None of the values below was calculated or measured; each is a machine-learned estimate of what the named method would yield. Some random noise has been added.

In the ML-HSE06 description of a defect pair in SrTiO3 (I4/mcm) with Ta at an interstitial site next to Fe on the Sr sublattice, the pair stabilization energy (energy saved by combining two neutral defects into a neutral complex) is 5.5 eV.
Next is the Al-on-Ca substitution adjacent to an empty Ca lattice site in CaF2 (Fm-3m), where ML-HSE06 puts the neutral-pair binding energy (positive when the pair is more stable than its separate neutral parts) at 6.4 eV.
We report the ML-HSE06 pair binding energy (energy of the isolated neutral defects minus that of the neutral pair) for the Nb interstitial immediately neighbouring one F atom in an interstitial position in LaAlO3 (R-3c) as about 4.43 eV.
Question: For the B_i defect adjacent to Si at a site normally held by O in GeO2 (P3121) (remark: all defects neutral), what is the defect-pair binding energy in ML-HSE06? Answer: about 3.0 eV.
The ML-HSE06 functional places the defect-pair binding energy for a complex of the Zn vacancy and an extra Sc atom between lattice sites at nearest-neighbour separation in crystalline InGaZnO4, with Ga and Zn ordered in rows (remark: all defects neutral) at about 7.84 eV.
As for the nearest-neighbour configuration of the N_Te substitutional defect and one P atom in place of a host Cd atom in zinc-blende CdTe, the pair stabilization energy (energy saved by combining two neutral defects into a neutral complex) with ML-HSE06 comes out at 2.73 eV.
The ML-HSE06 prediction for the defect-pair binding energy of a pair of adjacent defects in wurtzite ZnO comprising the Pd interstitial and the Nb interstitial (remark: all defects neutral) is about 2.41 eV.
Going by ML-HSE06, the binding energy (separated minus paired, all defects neutral) for an extra B atom between lattice sites adjacent to Hf at a site normally held by Al in AlN should be about 1.0 eV.
ML-HSE06 puts the pair binding energy for the defect formed when a vacancy left by a missing O atom captures an extra Sc atom between lattice sites in In2O3 (Ia-3) (remark: all defects neutral) at -0.43 eV.
For the defect-pair binding energy (all species neutral, positive for attraction) of a complex of the Mo_i defect and substitutional Hf on the Cu site at nearest-neighbour separation in cuprite Cu2O, ML-HSE06 yields 2.1 eV.
Density functional theory with ML-HSE06 puts the pairing energy (isolated neutral defects minus neutral pair, positive if bound) for a single O interstitial next to the Ge vacancy in GeO2 (P42/mnm) at 4.6 eV.
The pairwise binding energy for the nearest-neighbour pair of the W_i defect and O occupying one C site in 3C-SiC (remark: all defects neutral), according to ML-HSE06, is 2.74 eV.
The predicted complex binding energy (sum of the two neutral formation energies minus that of the neutral pair) for a single S atom replacing O directly beside interstitial Cl in rutile TiO2, using ML-HSE06, is 1.60 eV.
